Machine-learning estimates, not calculations

We ran surrogate HSE06 hybrid DFT on interstitial hydrogen diffusion in GeO₂ (space group #152) (α-quartz, -1 charge state) and found that its migration barrier is 0.68 eV.
We ran surrogate HSE06 hybrid DFT on Li on Ga's site next to interstitial C in β-Ga2O3 (space group C2/m) (remark: shallow levels aren't counted) and found that its double donor level (2+/1+) above Ev is 1.19 eV.
We ran ML-estimated HSE06 hybrid DFT on the gallium–calcium complex (GaN–CaB) in c-BN (remark: shallow levels aren't counted) and found that its donor level (1+/0) above Ev is 2.51 eV.
When the fluorine–carbon complex (FO–CO) in cubic Sc₂O₃ is calculated with ML-estimated HSE06 hybrid DFT, the binding energy for (C_O–F_O)[0] formed from C_O[1-] + F_O[1+] (positive if bound) is 0.45 eV.
We ran ML-r2SCAN meta-GGA on migration of the F_As–V_As pair in ordered In₀.₅Ga₀.₅As (space group #115) (ordered zinc-blende, +3 charge state) and found that its migration barrier is 2.12 eV.
We ran ML-predicted HSE06 hybrid DFT on the silicon–phosphorus complex (SiF–PF) in fluorite CaF₂ and found that its binding energy for (P_F–Si_F)[0] formed from P_F[0] + Si_F[0] (positive if bound) is 4.37 eV.
We ran ML-predicted HSE06 hybrid DFT on the hydrogen–iodine complex (Hᵢ–I_P) in zinc-blende InP (remark: shallow levels aren't counted) and found that its transition level (3+/1+) above Ev is 0.48 eV.
We ran ML-estimated HSE06 hybrid DFT on the chlorine–barium complex (Clᵢ–Ba_Al) in wurtzite AlN (space group #186) (remark: shallow levels aren't counted) and found that its double acceptor level (1-/2-) above Ev is 3.8 eV.
We ran surrogate HSE06 hybrid DFT on F on O's site next to P on In's site in bixbyite In2O3 (space group Ia-3) and found that its binding energy for EF at midgap (positive if bound) is -0.06 eV.
When Sn on Ga's site next to Zr on Ga's site in wurtzite GaN (space group P63mc) is calculated with surrogate HSE06 hybrid DFT, the binding energy for neutral defects (positive if bound) is -0.28 eV.
We ran ML-predicted HSE06 hybrid DFT on migration of the Sb_Zr–V_Zr pair in ZrO₂ (space group #137) (tetragonal, -3 charge state) and found that its migration barrier is 3.12 eV.
We ran surrogate HSE06 hybrid DFT on the magnesium–indium complex (MgSi–InSi) in 4H-SiC (remark: shallow levels aren't counted) and found that its acceptor level (0/1-) above Ev is 0.62 eV.
We ran ML-estimated HSE06 hybrid DFT on In on Si's site next to Re on Si's site in beta-Si3N4 (space group P63/m) and found that its binding energy for (In_Si–Re_Si)[2-] formed from In_Si[1-] + Re_Si[1-] (positive if bound) is -0.35 eV.
When the zinc–aluminum complex (ZnGe–AlGe) in Ge-I is calculated with ML-predicted HSE06 hybrid DFT (remark: shallow levels aren't counted), the triple acceptor level (2-/3-) above Ev is 0.52 eV.
We ran ML-estimated HSE06 hybrid DFT on the tellurium–iron complex (TeO–FeIn) in InGaZnO₄ (space group #10) (compositionally ordered alloy) and found that its binding energy for (Fe_In–Te_O)[1+] formed from Fe_In[0] + Te_O[1+] (positive if bound) is 0.87 eV.
When the bismuth–arsenic complex (BiSi–AsSi) in zinc-blende Si₀.₅Ge₀.₅ (compositionally ordered alloy) is calculated with ML-HSE06 hybrid DFT, the binding energy for EF at the VBM (positive if bound) is -0.24 eV.
We ran ML-estimated r2SCAN meta-GGA on interstitial manganese diffusion in HfSiO₄ (space group #141) (zircon-type, +3 charge state) and found that its migration barrier is 0.61 eV.
When the copper–nitrogen complex (Cuᵢ–N_O) in rutile TiO₂ (space group #136) is calculated with ML-HSE06 hybrid DFT, the binding energy for (N_O–Cuᵢ)[6+] formed from N_O[4+] + Cuᵢ[2+] (positive if bound) is -0.04 eV.
We ran ML-estimated HSE06 hybrid DFT on the hydrogen–chromium complex (Hᵢ–Crᵢ) in C (space group #227) and found that its binding energy for neutral defects (positive if bound) is 3.53 eV.
We ran estimated HSE06 hybrid DFT on the molybdenum–carbon complex (MoLa–CLa) in hexagonal La₂O₃ (space group #164) (remark: shallow levels aren't counted) and found that its transition level (3-/4-) below Ec is 1.03 eV.
When the tantalum–arsenic complex (TaGa–AsGa) in zinc-blende GaAs (space group #216) is calculated with ML-HSE06 hybrid DFT, the binding energy for neutral defects (positive if bound) is 0.37 eV.
We ran surrogate HSE06 hybrid DFT on the indium–fluorine complex (InHf–FO) in HfO₂ (space group #29) (remark: shallow levels aren't counted) and found that its donor level (1+/0) above Ev is 0.41 eV.
We ran estimated HSE06 hybrid DFT on B on W's site next to interstitial Mn in 2H-WS2 (space group P63/mmc) and found that its binding energy for neutral defects (positive if bound) is 4.01 eV.
When the tungsten–iron complex (WSi–FeSi) in Si₂N₂O (space group #36) is calculated with ML-predicted HSE06 hybrid DFT (remark: shallow levels aren't counted), the acceptor level (0/1-) above Ev is 3.63 eV.
When the phosphorus–arsenic complex (PTe–AsTe) in zinc-blende CdTe is calculated with ML-HSE06 hybrid DFT, the binding energy for neutral defects (positive if bound) is 0.82 eV.
We ran ML-estimated HSE06 hybrid DFT on the oxygen–nickel complex (Oᵢ–Niᵢ) in Si-I and found that its binding energy for EF at the CBM (positive if bound) is 0.36 eV.
When the vacancy–lutetium complex (VHf–LuZr) in ordered Hf₀.₅Zr₀.₅O₂ (space group #7) (compositionally ordered alloy) is calculated with surrogate HSE06 hybrid DFT (remark: shallow levels aren't counted), the donor level (1+/0) above Ev is 0.73 eV.
We ran estimated HSE06 hybrid DFT on the carbon–barium complex (Cᵢ–Ba_Si) in zircon-type ZrSiO₄ and found that its binding energy for (Ba_Si–Cᵢ)[3+] formed from Ba_Si[1-] + Cᵢ[4+] (positive if bound) is 3.2 eV.
When a boron atom occupying a zinc lattice site paired with chromium in an interstitial position in zincblende zinc(II) sulfide is calculated with ML-estimated HSE06 hybrid DFT, the binding energy for (B_Zn–Crᵢ)[1+] formed from B_Zn[1+] + Crᵢ[0] (positive if bound) is 0.73 eV.
When the beryllium–barium complex (BeZn–BaZn) in wurtzite ZnO is calculated with surrogate HSE06 hybrid DFT, the binding energy for EF at the CBM (positive if bound) is 0.48 eV.
When Zr migration by the interstitial mechanism in SiO2 (space group P3221) (α-quartz, charge +4) is calculated with ML-predicted HSE06 hybrid DFT, the migration barrier is 1.03 eV.
When O migration by the interstitial mechanism in MoS2 (space group P63/mmc) (bulk 2H, charge 0) is calculated with ML-estimated HSE06 hybrid DFT, the migration barrier is 1.47 eV.